Surrogate-model predictions for real and hypothetical materials.

[ML-DFT (r2SCAN)] La6Pt4Pd (space group I-42m): volume-normalised absorption cross-section of a small spherical particle in water over 400–700 nm = 22.8 μm²/μm³
[ML-DFT (r2SCAN)] Sc6Sb2PS3 (space group #12): volume-normalised absorption cross-section of a small spherical particle in water over 400–700 nm = 15.8 μm²/μm³
[ML-DFT (r2SCAN)] RuGeSi (space group #2): volume-normalised absorption cross-section of a small spherical particle in water over 400–700 nm = 5.46 μm²/μm³
[ML-DFT (r2SCAN)] HfCu2Ni9 (space group #123): volume-normalised absorption cross-section of a small spherical particle in water over 400–700 nm = 15.2 μm²/μm³
[ML-DFT (r2SCAN)] VZn3GaRh7 (space group #186): volume-normalised absorption cross-section of a small spherical particle in water over 400–700 nm = 10.3 μm²/μm³
[ML-DFT (r2SCAN)] RhPt2Zn4 (space group R-3m): volume-normalised absorption cross-section of a small spherical particle in water over 400–700 nm = 19.5 μm²/μm³
[ML-DFT (r2SCAN)] La3Si4Ga4 (space group #217): volume-normalised absorption cross-section of a small spherical particle in water over 400–700 nm = 12.7 μm²/μm³
[ML-DFT (r2SCAN)] Ta3Ti2Ga2PtW (space group P21/m): volume-normalised absorption cross-section of a small spherical particle in water over 400–700 nm = 11.8 μm²/μm³
[ML-DFT (r2SCAN)] Ta3Mo2 (space group #167): volume-normalised absorption cross-section of a small spherical particle in water over 400–700 nm = 11.2 μm²/μm³
[ML-DFT (r2SCAN)] PdBiGe (space group P-4n2): volume-normalised absorption cross-section of a small spherical particle in water over 400–700 nm = 12.0 μm²/μm³
[ML-DFT (r2SCAN)] Mn3Nb2AlFe6Ni12 (space group P-6m2): volume-normalised absorption cross-section of a small spherical particle in water over 400–700 nm = 11.1 μm²/μm³
[ML-DFT (r2SCAN)] Pt5ZnBi (space group #123): volume-normalised absorption cross-section of a small spherical particle in water over 400–700 nm = 12.2 μm²/μm³
[ML-DFT (r2SCAN)] La4Zn2In2Ag5Sn8 (space group #1): volume-normalised absorption cross-section of a small spherical particle in water over 400–700 nm = 12.6 μm²/μm³
[ML-DFT (r2SCAN)] Mg4ZnSn2Au (space group #225): volume-normalised absorption cross-section of a small spherical particle in water over 400–700 nm = 9.9 μm²/μm³
[ML-DFT (r2SCAN)] PdMo8 (space group P1): volume-normalised absorption cross-section of a small spherical particle in water over 400–700 nm = 8.95 μm²/μm³
[ML-DFT (r2SCAN)] LaFe2SnGe (space group #129): volume-normalised absorption cross-section of a small spherical particle in water over 400–700 nm = 16.5 μm²/μm³
[ML-DFT (r2SCAN)] YNiAl2Ge (space group Imm2): volume-normalised absorption cross-section of a small spherical particle in water over 400–700 nm = 12.4 μm²/μm³
[ML-DFT (r2SCAN)] Mg6Si2N (space group #225): volume-normalised absorption cross-section of a small spherical particle in water over 400–700 nm = 8.97 μm²/μm³
[ML-DFT (r2SCAN)] La2Pt (space group #58): volume-normalised absorption cross-section of a small spherical particle in water over 400–700 nm = 25.6 μm²/μm³
[ML-DFT (r2SCAN)] SrCa12Zr6 (space group #204): volume-normalised absorption cross-section of a small spherical particle in water over 400–700 nm = 34.5 μm²/μm³
[ML-DFT (r2SCAN)] La2Rh4PdSn3 (space group #115): volume-normalised absorption cross-section of a small spherical particle in water over 400–700 nm = 18.3 μm²/μm³
[ML-r2SCAN+rVV10] AlRhTe4 (space group #10): volume-normalised absorption cross-section of a small spherical particle in water over 400–700 nm = 14.2 μm²/μm³
[ML-DFT (r2SCAN)] BaOPd2Pt6B2 (space group #164): volume-normalised absorption cross-section of a small spherical particle in water over 400–700 nm = 18.3 μm²/μm³
[ML-DFT (r2SCAN)] Zr2PtNb3 (space group #166): volume-normalised absorption cross-section of a small spherical particle in water over 400–700 nm = 12.1 μm²/μm³